Estimates from a network trained on simulations for real and hypothetical materials (not simulated directly):

| Crystal | Case | Method | ΔH_sol (elemental solute reference) [eV] |
|---|---|---|---|
| α-tungsten | dilute Ga solute | ML-DFT-r2SCAN | 0.75 |